Machine-learning estimates, not calculations

We ran ML-estimated r2SCAN+rVV10 on Nb3Sn(110) on TiGa3(112) and found that its work of separation is 4.1 J m⁻².
We ran ML-estimated r2SCAN+rVV10 on Ta6S(10-1) on Mo3Te4(10-11) and found that its work of separation is 1.8 J m⁻².
When CuAl(11-2) on Pb(110) is calculated with ML-estimated r2SCAN+rVV10, the work of separation is 1.5 J m⁻².
When IrO2(110) on Bi2Te3(0001) is calculated with ML-estimated r2SCAN+rVV10 (remark: this method failed a lab check: work of separation), the work of separation is 0.8 J m⁻².
When Pt(001) on V2O5(001) (shcherbinaite structure) is calculated with ML-estimated r2SCAN+rVV10 (remark: this method failed a lab check: a work of adhesion's change between two substrates), the work of separation is 0.8 J m⁻².
We ran ML-estimated r2SCAN+rVV10 on hexagonal GaN(0001)B on LiO(0001) and found that its work of separation is 2.2 J m⁻².
When Al(110) on SnF3(110) is calculated with ML-estimated r2SCAN+rVV10 (remark: this method failed a lab check: work of separation), the work of separation is 1.8 J m⁻².
We ran ML-estimated r2SCAN+rVV10 on NbIr(110) on Pd3S(001) and found that its work of separation is 3.8 J m⁻².